Neural-network predictions for real and hypothetical materials

Compound  Method  Free energy of solute segregation to grain boundaries [eV]
Sb in Ta at 500 K  ML-DFT (r2SCAN)  -0.74
Al with S in solid solution (550 K)  ML-DFT (r2SCAN)  -1.06
Mo with Zr in solid solution (900 K)  ML-DFT (r2SCAN)  -0.58
Ru with In in solid solution (600 K)  ML-DFT (r2SCAN)  -0.74
I in Au at 700 K  ML-DFT (r2SCAN)  -0.67
Co with Ru in solid solution (600 K)  ML-DFT (r2SCAN)  -0.23
Ag with Tc in solid solution (800 K)  ML-DFT (r2SCAN)  -0.03
Mo with Be in solid solution (500 K)  ML-DFT (r2SCAN)  -1.36
Ni with Sc in solid solution (600 K)  ML-DFT (r2SCAN)  -0.94
Pd in Mo at 600 K  ML-DFT (r2SCAN)  -1.17
Te in Ta at 550 K  ML-DFT (r2SCAN)  -0.96
Al with Na in solid solution (900 K)  ML-DFT (r2SCAN)  -0.76